Properties predicted by machine learning for materials that may not exist (not simulated directly):

ML-HSE06+SOC run on In0.3125Al0.6875As/Al0.625Ga0.375As0.8125Sb0.1875 interface on a (001) AlSb substrate (remark: this method failed a lab check) finished: valence band discontinuity ΔE_v (positive if higher in the first layer) = -0.24 eV
ML-HSE06+SOC run on In0.4375Al0.5625As0.625P0.375/In0.3125Ga0.6875As0.9375P0.0625 on InP(001) (remark: this method failed a lab check) finished: valence band discontinuity ΔE_v (positive if higher in the first layer) = -0.43 eV